Crystal & Symmetry & Functional & Remark & Result \\
\hline
Ti3Au on AlGaN2(000-1) & - & ML-r2SCAN with HSE06 band edges & this method failed a lab check & electron injection barrier 1.4 eV \\
Bi2Pd3Ca(20-1) surface & #12 & ML-BEEF-vdW, on RPBE's structures & - & H adsorption energy (BEEF-vdW) 0.1 eV \\